At the ML-DFT-r2SCAN level, GaPm₄S₁₄SeSi₄ (P1) shows a ΔHf of -1.4 eV/atom.
At the ML-DFT-r2SCAN level, Na₂LiO₂ (sodium lithium oxide) (Immm) shows a ΔHf of -1.4 eV/atom.